ML-r2SCAN+rVV10 gives amorphous Hf34Ta34La21Ge11 oxide (remark: a learned potential made the glass) a Young's modulus of 102 GPa.
ML-r2SCAN+rVV10 predicts that (TeO2)0.655(La2O3)0.149(SiO2)0.195 glass (remark: a learned potential made the glass) has a Young's modulus of 49.2 GPa.
ML-r2SCAN+rVV10 gives amorphous Si22As23Ge12Te43 (remark: a learned potential made the glass) a Young's modulus of 24.2 GPa.
ML-r2SCAN+rVV10 gives (ZnO)0.604(TiO2)0.297(B2O3)0.099 glass (remark: a learned potential made the glass) a Young's modulus of 92 GPa.
ML-r2SCAN+rVV10 predicts that glassy La52In29As19 (remark: a learned potential made the glass) has a Young's modulus of 45.1 GPa.
ML-r2SCAN+rVV10 predicts that Sb39Se18S43 glass (remark: a learned potential made the glass) has a Young's modulus of 19.8 GPa.
ML-r2SCAN+rVV10 predicts that Ga7Ge43Te29Se21 glass (remark: a learned potential made the glass) has a Young's modulus of 31.2 GPa.
ML-r2SCAN+rVV10 predicts that amorphous Si54Co32Ca14 oxynitride with 37% N (remark: a learned potential made the glass) has a Young's modulus of 111 GPa.
ML-r2SCAN+rVV10 gives (ZnO)0.95(HfO2)0.05 glass (remark: a learned potential made the glass) a Young's modulus of 91 GPa.
ML-r2SCAN+rVV10 gives amorphous P75Sb16Si9 oxide (remark: a learned potential made the glass) a Young's modulus of 56 GPa.
ML-r2SCAN predicts that amorphous Fe34Zr28Zn16Si22 (remark: a learned potential made the glass; the modulus is about 15% above a fully relaxed glass's) has a Young's modulus of 121 GPa.
ML-r2SCAN+rVV10 gives (P2O5)0.338(SiO2)0.621(Al2O3)0.041 glass (remark: a learned potential made the glass) a Young's modulus of 57 GPa.
ML-r2SCAN+rVV10 gives amorphous Al47Ba38S15 oxynitride with 34% N (remark: a learned potential made the glass) a Young's modulus of 73 GPa.
ML-r2SCAN+rVV10 predicts that In18Te82 glass (remark: a learned potential made the glass) has a Young's modulus of 21.4 GPa.
ML-r2SCAN+rVV10 predicts that Pb26Te50Se24 glass (remark: a learned potential made the glass) has a Young's modulus of 21.3 GPa.
ML-r2SCAN+rVV10 gives Si15Te24Se61 glass (remark: a learned potential made the glass) a Young's modulus of 13.9 GPa.